Estimates for ideal, clean interfaces

## Tl(0001) bonded to V-terminated SrVO3(001)
ML-estimated r2SCAN+rVV10 results
remark: this method has passed no lab check, and failed one on pairs that react
work of separation (WoS): 0.7 J/m2

## hexagonal MoS2(0001)/RuSb2(010) interface
ML-estimated r2SCAN+rVV10 results
work of interfacial separation: 0.33 J/m2

## LiNbO2(0001)/CaPdF6(11-20) interface
ML-estimated r2SCAN+rVV10 results
work of interfacial separation: 2.75 J/m2

## K2PtCl6(100)/BaTiF6(01-12) interface
ML-estimated r2SCAN+rVV10 results
work of interfacial separation: 0.18 J/m2

## Ti3SiC2(10-12)/BP(110) interface
ML-estimated r2SCAN+rVV10 results
remark: this method failed a lab check: work of separation
work of interfacial separation: 2.6 J/m2

## ScAlN2(010) [wurtzite (10-10)]/TbAsO4(110) interface
ML-estimated r2SCAN+rVV10 results
work of interfacial separation: 1.97 J/m2

## Ni3S2(21-31)/In6S7(001) interface
ML-estimated r2SCAN+rVV10 results
remark: this method failed a lab check: work of separation
work of interfacial separation: 0.74 J/m2

## PbSe(110)/Ba2ZrO4(110) interface
ML-estimated r2SCAN+rVV10 results
work of interfacial separation: 0.81 J/m2

## Cd(0001)/Cu2CdGeSe4(103) interface
ML-estimated r2SCAN+rVV10 results
remark: this method failed a lab check: work of separation
work of interfacial separation: 0.65 J/m2

## HfB2(10-11)/TmTl(110) interface
ML-estimated r2SCAN+rVV10 results
work of interfacial separation: 2.66 J/m2

## Cmcm Zr3AlN(001) on P-3m1 CaMg2As2(10-11)
ML-estimated r2SCAN+rVV10 results
remark: this method failed a lab check: work of separation
work of interfacial separation: 1.39 J/m2

## P4/mmm MnIr(110) on P63/mmc NiSb(10-11)
ML-estimated r2SCAN+rVV10 results
work of interfacial separation: 3.5 J/m2

## P63/mmc Ti(0001) on Cmcm Nb2B3(111)
ML-estimated r2SCAN+rVV10 results
work of interfacial separation: 4.69 J/m2

## Pb(100)/Ge(100) interface
ML-estimated r2SCAN+rVV10 results
remark: this method failed a lab check: work of separation
work of interfacial separation: 1.02 J/m2

## Pt(110)/Sc2O3(110) interface
ML-estimated r2SCAN+rVV10 results
remark: this method failed a lab check: work of separation
work of interfacial separation: 1.8 J/m2

## Ca(100)/YPd3(100) interface
ML-estimated r2SCAN+rVV10 results
work of interfacial separation: 2.85 J/m2

## AgMg(110) on ZnTiO3(10−14) (ilmenite structure)
ML-estimated r2SCAN+rVV10 results
remark: this method failed a lab check: a work of adhesion's change between two substrates
work of separation (WoS): 1.11 J/m2

## Fm-3m K2PdCl6(111) on P63/mmc MoSe2(0001)
ML-estimated r2SCAN+rVV10 results
work of interfacial separation: 0.28 J/m2

## MnAl(001)/Cu2ZnGeTe4(001) interface
ML-estimated r2SCAN+rVV10 results
remark: this method failed a lab check: work of separation
work of interfacial separation: 2.17 J/m2

## Ag3Sn(100)/HfRu(100) interface
ML-estimated r2SCAN+rVV10 results
work of interfacial separation: 2.97 J/m2

## Fm-3m ScS(100) on Im-3m V(100)
ML-estimated r2SCAN+rVV10 results
work of interfacial separation: 2.16 J/m2

## Ni2Ge(001)/CaNb2O4(010) interface
ML-estimated r2SCAN+rVV10 results
remark: this method failed a lab check: work of separation
work of interfacial separation: 1.51 J/m2

## TaRu(110)/KBr(100) interface
ML-estimated r2SCAN+rVV10 results
remark: this method failed a lab check: work of separation
work of interfacial separation: 0.48 J/m2

## P-62m TaN(10-10) on P42/nmc HfO2(001)
ML-estimated r2SCAN+rVV10 results
remark: this method failed a lab check: work of separation
work of interfacial separation: 2.6 J/m2

## RuAl(110) on SiO2(111) (α-cristobalite structure)
ML-estimated r2SCAN+rVV10 results
remark: this method failed a lab check: a work of adhesion's change between two substrates
work of separation (WoS): 0.98 J/m2

## Be(0001) bonded to CaZrO3(001)
ML-estimated r2SCAN+rVV10 results
remark: this method failed a lab check: a work of adhesion's change between two substrates
work of separation (WoS): 1.24 J/m2

## Ti2N(110)/MgMoN2(0001) interface
ML-estimated r2SCAN+rVV10 results
remark: this method failed a lab check: work of separation
work of interfacial separation: 2.97 J/m2

## Pb(001) bonded to Y-terminated YB2(0001)
ML-estimated r2SCAN+rVV10 results
remark: this method has passed no lab check, and failed one on pairs that react
work of separation (WoS): 1.67 J/m2

## Mo5Ge3(101)/Nb5Te4(110) interface
ML-estimated r2SCAN+rVV10 results
work of interfacial separation: 1.9 J/m2

## I4/mmm Ca4Sb2O(001) on Fm-3m CaTe(100)
ML-estimated r2SCAN+rVV10 results
work of interfacial separation: 0.92 J/m2

## P6/mmm LaZn5(10-10) on F-43m GaAs(110)
ML-estimated r2SCAN+rVV10 results
remark: this method failed a lab check: work of separation
work of interfacial separation: 1.96 J/m2

## Fdd2 Au2O3(010) on Fm-3m PbSe(110)
ML-estimated r2SCAN+rVV10 results
work of interfacial separation: 1.42 J/m2